Machine-learning estimates, not calculations

According to ML-estimated r2SCAN+rVV10, the KLuS2(0001) (R-3m)/TlErS2(0001) (R-3m) interface has a work of separation of 0.82 J m-2.
According to ML-estimated r2SCAN+rVV10, Pm-3m NiAl(110) on P4/mbm Mo3B2(100) has a work of separation of 3.73 J m-2.
According to ML-estimated r2SCAN+rVV10, P63/mmc Er(10-11) on R-3m PtCoO2(11-20) has a work of separation of 4.73 J m-2.
At the ML-estimated r2SCAN+rVV10 level, the RbTmS2(10-14) (R-3m)/AlN(11-20) (P63mc) interface shows a work of separation of 0.89 J m-2.
At the ML-estimated r2SCAN+rVV10 level, the LuS(100) (Fm-3m)/Ti3InN(100) (Pm-3m) interface shows a work of separation of 1.69 J m-2.
At the ML-estimated r2SCAN+rVV10 level, Fm-3m Rh2P(111) on Cmcm VB(001) shows a work of separation of 3.76 J m-2.
According to ML-estimated r2SCAN+rVV10, the CuS2(110) (Pa-3)/Ti2GaN(0001) (P63/mmc) interface has a work of separation of 4.9 J m-2.
According to ML-estimated r2SCAN+rVV10, the NiGe(011)/Rh(111) interface (remark: this method has passed no lab check, and failed one on pairs that react) has a work of separation of 3.35 J m-2.
According to ML-estimated r2SCAN+rVV10, the CuAu3(111) (Pm-3m)/Pt(111) (Fm-3m) interface has a work of separation of 3.33 J m-2.
At the ML-estimated r2SCAN+rVV10 level, the AgAlSe2(103) (I-42d)/Ba2CaWO6(101) (I4/m) interface shows a work of separation of 0.87 J m-2.
At the ML-estimated r2SCAN+rVV10 level, the MgBe2N2(0001) (P-3m1)/SrCO3(001) (Pnma) interface shows a work of separation of 0.55 J m-2.
At the ML-estimated r2SCAN+rVV10 level, the Au(111) (Fm-3m)/KPrS2(0001) (R-3m) interface (remark: this method failed a lab check: work of separation) shows a work of separation of 0.44 J m-2.